Neural-network predictions for materials that may not exist (not first-principles results):

ML-r²SCAN+U run on CaNi(SeO4)2 (R-3, rhombohedral) finished: bulk elastic modulus = 64 GPa
ML-r2SCAN meta-GGA run on MgMn2Pd3 (C2/m) finished: bulk elastic modulus = 125 GPa
ML-r2SCAN meta-GGA run on Mg3BaO4 (P-3, trigonal) finished: bulk elastic modulus = 92 GPa
ML-r2SCAN meta-GGA run on Mg6GeN2Se (Fm-3m, cubic) finished: bulk elastic modulus = 88 GPa
ML-r2SCAN meta-GGA run on YMnGa6 (P4/mmm, tetragonal) finished: bulk elastic modulus = 77 GPa
ML-r2SCAN meta-GGA run on Zn6SnBi (Fm-3m, cubic) finished: bulk elastic modulus = 62 GPa
ML-r2SCAN meta-GGA run on FrCsLi10B4O12 (P2_1, monoclinic) finished: bulk elastic modulus = 60 GPa
ML-r2SCAN meta-GGA run on CaZn4Pt (Pmma, orthorhombic) finished: bulk elastic modulus = 79 GPa
ML-r2SCAN meta-GGA run on Hf2MnCo5B2 (P4/mbm, tetragonal) finished: bulk elastic modulus = 217 GPa
ML-r2SCAN meta-GGA run on HfZrRh (Cmcm) finished: bulk elastic modulus = 148 GPa
ML-r2SCAN meta-GGA run on Ru2Be2Ag (P4/mbm, tetragonal) finished: bulk elastic modulus = 199 GPa
ML-GGA-PBEsol run on Sr3Mg3Re4Si3Ge3 (Amm2, orthorhombic) finished: bulk elastic modulus = 85 GPa